ML estimates for possibly hypothetical materials (not simulated directly):

At the ML-r2SCAN with HSE06 band edges level, ScSi on AlN(0001) (remark: this method failed a lab check) shows an Ec − EF at the interface of 2.1 eV.